Formula; Space group; Case; Functional; Result
ZrAs2Se7; Fddd; (001) slab; ML-r2SCAN+rVV10; estimated surface bandgap Eg 0.78 eV
ThSbPPb; Cmm2; -; ML-r2SCAN+rVV10; imaginary dielectric function ε2 (interband only) at 0.75 eV 14.5